Estimates for ideal, clean interfaces

| Compound | Theory | Remark | Work of separation [J/m²] |
|---|---|---|---|
| body-centered cubic Mo(100)/trigonal TiTe2(0001) | estimated r2SCAN+rVV10 | - | 2.3 |
| cubic GeTe(100)/orthorhombic perovskite KNbO3(100) | estimated r2SCAN+rVV10 | - | 0.3 |
| cubic Nb3Sn(110)/rhombohedral Sr3P2O8(01-12) | estimated r2SCAN+rVV10 | this method failed a lab check: work of separation | 1.5 |
| fcc Cu(111)/tetragonal TmOI(001) | estimated r2SCAN+rVV10 | this method failed a lab check: work of separation | 0.5 |
| V(110) in contact with IrO2(110) | estimated r2SCAN+rVV10 | this method has passed no lab check, and failed one on pairs that react | 5.6 |
| orthorhombic Hf3AlN(001)/hexagonal ZnO(10-10) | estimated r2SCAN+rVV10 | this method failed a lab check: work of separation | 2.5 |
| cubic TaN(100)/cubic SnF3(100) | estimated r2SCAN+rVV10 | this method failed a lab check: work of separation | 0.9 |
| body-centered cubic Ta(100)/hexagonal YGa2(10-11) | estimated r2SCAN+rVV10 | - | 2.8 |